{"formula": "Na3Ni3IO8", "sg": "R-3m, #166", "xc": "ML-r²SCAN+U and HSE06", "ν of the strongest IR band [1/cm]": 445}
{"formula": "CsRbSc2O4", "sg": "P4/nmm, #129", "xc": "ML-r²SCAN+rVV10 and r²SCAN", "ν of the strongest IR band [1/cm]": 405}
{"formula": "Fr4CdAs2", "sg": "R-3m, #166", "xc": "ML-r²SCAN", "ν of the strongest IR band [1/cm]": 194}
{"formula": "Pb3Zr2O7", "sg": "Cmc2_1, #36", "xc": "ML-r²SCAN", "ν of the strongest IR band [1/cm]": 216}
{"formula": "KNaSiOF4", "sg": "P2_1, #4", "xc": "ML-r²SCAN", "ν of the strongest IR band [1/cm]": 893}
{"formula": "CaLaYb3Cr2O10", "sg": "P-1", "xc": "ML-r²SCAN+U", "ν of the strongest IR band [1/cm]": 394}
{"formula": "Zn3CoO4", "sg": "Pmn2_1, #31", "xc": "ML-r²SCAN+U and HSE06", "ν of the strongest IR band [1/cm]": 397}
{"formula": "CdZn2F6", "sg": "P4_2/mnm, #136", "xc": "ML-r²SCAN and HSE06", "ν of the strongest IR band [1/cm]": 360}
{"formula": "LuPO4", "sg": "I4_1/amd, #141", "xc": "ML-r²SCAN", "ν of the strongest IR band [1/cm]": 1013}
{"formula": "AgCd2BSe2S2", "sg": "Cm", "xc": "ML-r²SCAN+rVV10 and r²SCAN", "ν of the strongest IR band [1/cm]": 628}
{"formula": "CeNbO3", "sg": "P21/c", "xc": "ML-r²SCAN+U and PBEsol+U", "ν of the strongest IR band [1/cm]": 420}
{"formula": "Rb3TeF", "sg": "Pm-3m, #221", "xc": "ML-r²SCAN+rVV10 and r²SCAN", "ν of the strongest IR band [1/cm]": 182}